Machine-learning estimates, not calculations

body-centered cubic Nb(111) on top of α-Al(110)
functional: ML-predicted r2SCAN+rVV10
work of separation: 4.3 J/m²

cubic SnF₃(110) on top of rhombohedral double perovskite Ba₂BiSbO₆(10-14)
functional: ML-predicted r2SCAN+rVV10
work of separation: 0.8 J/m²

orthorhombic CrB(010) on top of tetragonal BiOCl(001)
functional: ML-predicted r2SCAN+rVV10
remark: this method failed a lab check: work of separation
work of separation: 0.9 J/m²

tetragonal PdHg(101) on top of monoclinic NiPS₃(001)
functional: ML-predicted r2SCAN+rVV10
remark: this method failed a lab check: work of separation
work of separation: 0.7 J/m²

TiAl(101) on BaSO4(100) (baryte structure)
functional: ML-predicted r2SCAN+rVV10
remark: this method failed a lab check: a work of adhesion's change between two substrates
work of separation: 0.8 J/m²

face-centered cubic Pd(110) on top of tetragonal PtS(101)
functional: ML-predicted r2SCAN+rVV10
remark: this method failed a lab check: work of separation
work of separation: 2.2 J/m²

Pm-3m LaPb3(111) on Pbam Pb3O4(110)
functional: ML-predicted r2SCAN+rVV10
remark: this method failed a lab check: work of separation
work of separation: 1.3 J/m²

Os(0001) on Sr-ended SrHfO3(010) (orthorhombic perovskite structure)
functional: ML-predicted r2SCAN+rVV10
remark: this method failed a lab check: a work of adhesion's change between two substrates
work of separation: 0.9 J/m²

Fd-3m TiW(100) [bcc (100)] on F-43m InSb(110)
functional: ML-predicted r2SCAN+rVV10
remark: this method failed a lab check: work of separation
work of separation: 2.3 J/m²

orthorhombic IrGe(101) on top of hexagonal Tc(0001)
functional: ML-predicted r2SCAN+rVV10
work of separation: 3.9 J/m²

rutile-type RuO₂(100) on top of α-W(111)
functional: ML-predicted r2SCAN+rVV10
work of separation: 4.3 J/m²

film of Ta(110) on PtCoO₂(01−12)
functional: ML-predicted r2SCAN+rVV10
remark: this method has passed no lab check, and failed one on pairs that react
work of separation: 4.2 J/m²

hexagonal Zr(10-10) on top of cubic Ti₂C(100)
functional: ML-predicted r2SCAN+rVV10
work of separation: 3.2 J/m²

orthorhombic Ru₅Si₃(100) on top of D0a Cu₃Al(001)
functional: ML-predicted r2SCAN+rVV10
work of separation: 3.8 J/m²

Ama2 Sr2SnS4(010) on Fd-3m Lu2Sn2O7(110)
functional: ML-predicted r2SCAN+rVV10
work of separation: 1 J/m²

cubic YB₁₂(111) on top of cubic MgSe₂(100)
functional: ML-predicted r2SCAN+rVV10
remark: this method failed a lab check: work of separation
work of separation: 1.2 J/m²

rhombohedral NaNO₃(10-11) on top of orthorhombic CdP₂(110)
functional: ML-predicted r2SCAN+rVV10
work of separation: 0.5 J/m²

γ-KNO₃(11-20) on top of anti-Ruddlesden-Popper Na₄OI₂(001)
functional: ML-predicted r2SCAN+rVV10
work of separation: 0.2 J/m²

I4/mcm CuAl2(110) on Imm2 Cu2GeTe3(010)
functional: ML-predicted r2SCAN+rVV10
work of separation: 1 J/m²

orthorhombic CrB(010) on top of tetragonal Ta₂B(101)
functional: ML-predicted r2SCAN+rVV10
work of separation: 5.8 J/m²

tetragonal Hf₅Te₄(110) on top of inverse perovskite Ti₃InN(100)
functional: ML-predicted r2SCAN+rVV10
work of separation: 1.6 J/m²

film of Au(001) on PdCoO₂(01−12)
functional: ML-predicted r2SCAN+rVV10
remark: this method has passed no lab check, and failed one on pairs that react
work of separation: 1.6 J/m²

tetragonal WSi₂(001) on top of cubic HfN(100)
functional: ML-predicted r2SCAN+rVV10
work of separation: 3.1 J/m²

tetragonal PbTiO₃(100) on top of orthorhombic CsPbBr₃(010)
functional: ML-predicted r2SCAN+rVV10
work of separation: 1 J/m²

Fm-3m Rh(110) on Pmn21 Ag3AsS4(010)
functional: ML-predicted r2SCAN+rVV10
remark: this method failed a lab check: work of separation
work of separation: 2.5 J/m²

tetragonal CoPt(001) on top of hexagonal NdGa₂(0001)
functional: ML-predicted r2SCAN+rVV10
work of separation: 4 J/m²

P63/mmc Ti(10-10) on P63/mmc Hf(0001)
functional: ML-predicted r2SCAN+rVV10
work of separation: 4.1 J/m²

I4/mmm Ba3In2O6(001) on P-3m1 Ba5Ta4O15(0001)
functional: ML-predicted r2SCAN+rVV10
work of separation: 0.8 J/m²

Fm-3m Ni(110) on P21/m TaS3(10-2)
functional: ML-predicted r2SCAN+rVV10
work of separation: 2.2 J/m²

tetragonal W₂B(211) on top of rhombohedral GeTe(11-20)
functional: ML-predicted r2SCAN+rVV10
remark: this method failed a lab check: work of separation
work of separation: 2.5 J/m²

film of Al(111) on β-gallia-structured Ga₂O₃(010)
functional: ML-predicted r2SCAN+rVV10
remark: this method failed a lab check: a work of adhesion's change between two substrates
work of separation: 2.2 J/m²

Fm-3m Pt(111) on Pm-3m TiRu(100)
functional: ML-predicted r2SCAN+rVV10
work of separation: 5.9 J/m²